# Predictions of a model fitted to DFT for real and hypothetical materials (not calculations)

Compound, Theory, GB segregation free energy [eV]
Sr dissolved in Ru at 700 K, ML-DFT (r2SCAN), -1.7
Ni dissolved in Au at 500 K, ML-DFT (r2SCAN), -0.2
Rh dissolved in Al at 650 K, ML-DFT (r2SCAN), -0.5
Ge dissolved in Cu at 500 K, ML-DFT (r2SCAN), -0.4
Pb dissolved in Ru at 500 K, ML-DFT (r2SCAN), -1.0
Sn dissolved in Mo at 600 K, ML-DFT (r2SCAN), -0.9
I dissolved in Ir at 500 K, ML-DFT (r2SCAN), -1.8
La dissolved in Ru at 550 K, ML-DFT (r2SCAN), -1.6
B in Ni at 750 K, ML-DFT (r2SCAN), -1.6
H dissolved in Ni at 850 K, ML-DFT (r2SCAN), -0.3
Tc dissolved in Au at 600 K, ML-DFT (r2SCAN), -0.1
Ga dissolved in Au at 900 K, ML-DFT (r2SCAN), -0.3
Ta dissolved in Al at 450 K, ML-DFT (r2SCAN), -0.3
K dissolved in Ni at 450 K, ML-DFT (r2SCAN), -2.0
Li dissolved in Pd at 900 K, ML-DFT (r2SCAN), 0.0
Y in Ni at 700 K, ML-DFT (r2SCAN), -1.7